Properties predicted by machine learning for materials that may not exist (not simulated directly)

Calculations on the Zn0.75Mg0.25Se0.25Te0.75/InAs1−xPx (x = 0.375) heterojunction on a (001) InP substrate with ML-HSE06 with spin–orbit coupling (remark: this method failed a lab check) yield a hole barrier from the first layer into the second of -0.15 eV.

Calculations on the Al0.6875Ga0.3125As0.5625P0.4375/InxAl1−xP (x = 0.375) heterojunction on a (001) GaSb substrate with ML-HSE06 with spin–orbit coupling (remark: this method failed a lab check) yield a hole barrier from the first layer into the second of 0.25 eV.

With ML-HSE06 with spin–orbit coupling, we obtain for the In0.6875Al0.3125As0.875P0.125/Al0.25Ga0.75P0.1875Sb0.8125 heterojunction on a (001) InP substrate (remark: this method failed a lab check) a hole barrier from the first layer into the second of -0.71 eV.

With ML-HSE06 with spin–orbit coupling, we obtain for GaN/Mg0.0625Cd0.1875Zn0.75O on AlN(10−10) (remark: this method failed a lab check) a hole barrier from the first layer into the second of -0.14 eV.

Calculations on the InAs1−xSbx (x = 0.6875)/AlSb heterojunction on a (110) In0.125Al0.875Sb substrate with ML-HSE06 with spin–orbit coupling (remark: this method failed a lab check) yield a hole barrier from the first layer into the second of 0.46 eV.

With ML-HSE06 with spin–orbit coupling, we obtain for the AlxGa1−xN (x = 0.1875)/InxAl1−xN (x = 0.25) heterojunction on a (0001) AlN substrate (remark: this method failed a lab check) a hole barrier from the first layer into the second of -0.01 eV.

Calculations on the Si/Si1−xGex (x = 0.59375) heterojunction on a (001) Si0.5Ge0.5 substrate with ML-HSE06 with spin–orbit coupling (remark: this method failed a lab check) yield a hole barrier from the first layer into the second of -0.36 eV.

With ML-HSE06 with spin–orbit coupling, we obtain for the In0.375Al0.625As0.5625P0.4375/In0.75Ga0.25As0.0625P0.9375 heterojunction on a (001) GaAs substrate (remark: this method failed a lab check) a hole barrier from the first layer into the second of -0.11 eV.

With ML-HSE06 with spin–orbit coupling, we obtain for In0.8125Al0.1875As0.5P0.5/Si0.71875Ge0.1875Sn0.09375 on Si0.59375Ge0.40625(001) (remark: this method failed a lab check) a hole barrier from the first layer into the second of -0.17 eV.

With ML-HSE06 with spin–orbit coupling, we obtain for the ZnSe1−xTex (x = 0.625)/InxGa1−xAs (x = 0.625) heterojunction on a (001) GaP substrate (remark: this method failed a lab check) a hole barrier from the first layer into the second of -0.19 eV.

Calculations on the AlxGa1−xP (x = 0.75)/GaAs0.125P0.625Sb0.25 heterojunction on a (001) Al0.1875Ga0.8125P substrate with ML-HSE06 with spin–orbit coupling (remark: this method failed a lab check) yield a hole barrier from the first layer into the second of -1.30 eV.

Calculations on In0.3125Ga0.6875As0.0625P0.9375/Zn0.5625Mg0.4375S on GaAs(001) with ML-HSE06 with spin–orbit coupling (remark: this method failed a lab check) yield a hole barrier from the first layer into the second of 1.48 eV.

With ML-HSE06 with spin–orbit coupling, we obtain for the In0.75Al0.1875Ga0.0625As0.75Sb0.25/Al0.75Ga0.25As0.0625Sb0.9375 heterojunction on a (001) In0.25Ga0.75Sb substrate (remark: this method failed a lab check) a hole barrier from the first layer into the second of -0.08 eV.

With ML-HSE06 with spin–orbit coupling, we obtain for the MgS/Hg0.3125Zn0.6875S0.875Se0.125 heterojunction on a (001) GaAs substrate (remark: this method failed a lab check) a hole barrier from the first layer into the second of -1.36 eV.

Calculations on the InxGa1−xAs (x = 0.0625)/AlP heterojunction on a (001) GaAs substrate with ML-HSE06 with spin–orbit coupling (remark: this method failed a lab check) yield a hole barrier from the first layer into the second of 0.95 eV.

With ML-HSE06 with spin–orbit coupling, we obtain for the InAs1−xPx (x = 0.125)/In0.5Ga0.5As0.1875P0.8125 heterojunction on a (001) InP substrate (remark: this method failed a lab check) a hole barrier from the first layer into the second of 0.28 eV.

With ML-HSE06 with spin–orbit coupling, we obtain for the InxGa1−xAs (x = 0.8125)/In0.25Al0.1875Ga0.5625As0.875Sb0.125 heterojunction on a (001) InP substrate (remark: this method failed a lab check) a hole barrier from the first layer into the second of 0.00 eV.

Calculations on the InxGa1−xAs (x = 0.125)/HgS heterojunction on a (001) GaAs substrate with ML-HSE06 with spin–orbit coupling (remark: this method failed a lab check) yield a hole barrier from the first layer into the second of 0.51 eV.

With ML-HSE06 with spin–orbit coupling, we obtain for the Si1−xGex (x = 0.59375)/Au0.40625Ge0.53125Sn0.0625 heterojunction on a (001) Ge substrate (remark: this method failed a lab check) a hole barrier from the first layer into the second of -0.22 eV.

Calculations on the CdSe1−xTex (x = 0.75)/CdxMg1−xTe (x = 0.8125) heterojunction on a (110) CdTe substrate with ML-HSE06 with spin–orbit coupling (remark: this method failed a lab check) yield a hole barrier from the first layer into the second of 0.04 eV.

Calculations on the AlAs1−xPx (x = 0.1875)/AlAs1−xPx (x = 0.125) heterojunction on a (001) GaAs substrate with ML-HSE06 with spin–orbit coupling (remark: this method failed a lab check) yield a hole barrier from the first layer into the second of -0.02 eV.

Calculations on the Ge/InxAl1−xAs (x = 0.5625) heterojunction on a (001) GaAs substrate with ML-HSE06 with spin–orbit coupling (remark: this method failed a lab check) yield a hole barrier from the first layer into the second of 0.62 eV.

With ML-HSE06 with spin–orbit coupling, we obtain for the Si0.6875Ge0.1875Sn0.125/Si1−xSnx (x = 0.09375) heterojunction on a (001) Si0.75Ge0.25 substrate (remark: this method failed a lab check) a hole barrier from the first layer into the second of 0.26 eV.

Calculations on GaAs0.125Sb0.875/In0.3125Al0.6875Sb on In0.75Al0.25As(001) with ML-HSE06 with spin–orbit coupling (remark: this method failed a lab check) yield a hole barrier from the first layer into the second of 0.09 eV.

With ML-HSE06 with spin–orbit coupling, we obtain for Zn0.25Cd0.75Se/Al0.625Ga0.375As0.5Sb0.5 on Zn0.375Mg0.625S(001) (remark: this method failed a lab check) a hole barrier from the first layer into the second of -1.17 eV.

With ML-HSE06 with spin–orbit coupling, we obtain for the InAs/CdSe1−xTex (x = 0.125) heterojunction on a (001) GaSb substrate (remark: this method failed a lab check) a hole barrier from the first layer into the second of 0.58 eV.

Calculations on the Ga1−xGex (x = 0.15625)/Si1−xGex (x = 0.03125) heterojunction on a (001) Si0.375Ge0.625 substrate with ML-HSE06 with spin–orbit coupling (remark: this method failed a lab check) yield a hole barrier from the first layer into the second of 0.58 eV.

With ML-HSE06 with spin–orbit coupling, we obtain for the InxGa1−xSb (x = 0.125)/GaSb heterojunction on a (110) InP substrate (remark: this method failed a lab check) a hole barrier from the first layer into the second of 0.07 eV.

With ML-HSE06 with spin–orbit coupling, we obtain for the ZnxCd1−xSe (x = 0.4375)/Cd0.375Mg0.625S0.125Se0.6875Te0.1875 heterojunction on a (001) Zn0.375Cd0.625Se substrate (remark: this method failed a lab check) a hole barrier from the first layer into the second of 0.07 eV.

Calculations on In0.875Al0.125As/In0.75Ga0.25As on InAs(001) with ML-HSE06 with spin–orbit coupling (remark: this method failed a lab check) yield a hole barrier from the first layer into the second of -0.12 eV.

With ML-HSE06 with spin–orbit coupling, we obtain for the InxGa1−xAs (x = 0.875)/AlAs1−xSbx (x = 0.3125) heterojunction on a (001) InP substrate (remark: this method failed a lab check) a hole barrier from the first layer into the second of 0.22 eV.

With ML-HSE06 with spin–orbit coupling, we obtain for In0.5Ga0.5As/In0.8125Al0.1875As0.9375P0.0625 on InP(001) (remark: this method failed a lab check) a hole barrier from the first layer into the second of 0.05 eV.